This document contains no calculations or measurements, only machine-learned estimates of what each named method would give. Some random noise has been added.

Checked the ML-predicted r2SCAN meta-GGA relaxed work of separation (cost per unit area of detaching the film, with the impurity on the more favourable face) for a film of Zn(0001) on Li2O(110) with B at 0.70 monolayer coverage at the interface (remark: not checked against measurements) and got 0.85 J m-2.
Next is the W(110)/B-terminated HfB2(0001) interface after the addition of H impurities at 4.7e14 cm⁻² (remark: this method has passed no lab check, and failed one on pairs that react), where ML-predicted r2SCAN+rVV10 puts the relaxed work of separation (cost per unit area of detaching the film, with the impurity on the more favourable face) at about 4.7 J m-2.
Here the relaxed separation energy per unit area for Cu(111) in contact with tetragonal zirconia-type ZrO2(101) across an interface containing O at an areal density of 6.6 nm^-2 (remark: not checked against measurements) is given by ML-predicted r2SCAN meta-GGA as 1.14 J m-2.
For Ni(111) bonded to corundum-type Ga2O3(0001) with B at an areal density of 6.2 nm^-2 in between (remark: not checked against measurements), the relaxed film-substrate work of separation expected from ML-predicted r2SCAN meta-GGA is about 3.3 J m-2.
The entry for the Rh(001)/CaF2(111) interface after the addition of 5.9e14 C atoms per square centimetre (remark: not checked against measurements) records the ML-predicted r2SCAN meta-GGA work of separation (relaxed, with the impurity staying on whichever surface gives the lower energy) as 0.1 J m-2.
The ML-predicted r2SCAN+rVV10 functional places the work of separation for the interface between Cu(111) and Ru-terminated RuSi(111) containing Mg at 3.9 atoms per nm² (remark: this method has passed no lab check, and failed one on pairs that react) at 2.8 J m-2.
Question: For CaWO4(001) coated with Ir(111), with 9.8 Cl atoms per square nanometre at the boundary (remark: this method failed a lab check: a work of adhesion's change between two substrates), what is the relaxed film-substrate work of separation in ML-predicted r2SCAN+rVV10? Answer: 0.3 J m-2.
We report the ML-predicted r2SCAN meta-GGA separation energy per unit area (after relaxation, impurity kept on the side that minimizes the energy) for Co(0001) on CeO2(111) with 0.64 ML of F trapped beneath the film (remark: not checked against measurements) as 0.8 J m-2.
